Estimated by a model fitted to DFT

Within ML-estimated r²SCAN+rVV10, rhombohedral BiI3(0001) on top of cubic AlP(111)A is found to have a work of separation of 0.75 J/m².
β′-TaRu(101) on top of cubic Ba3SnO(111) was studied in ML-estimated r²SCAN+rVV10, where its work of separation equals 2.26 J/m².
face-centered cubic Ag(110) on top of cubic Mo3Ga(110) was studied in ML-estimated r²SCAN+rVV10, where its work of separation equals 3.32 J/m².
Within ML-estimated r²SCAN+rVV10, cubic ZrMo2(100) on top of hexagonal BeO(10-10) (remark: this method failed a lab check: work of separation) is found to have a work of separation of 1.32 J/m².